Crystal	Symmetry	Case	Theory	Result
SeTeZn₂	F4̄3m	(110) face	ML-r²SCAN	ionization potential (IP) 5.60 eV
In₅MgSc₄	P4/mmm	(111) face	ML-RPBE	DFT-RPBE adsorption energy E_ads of S -2.49 eV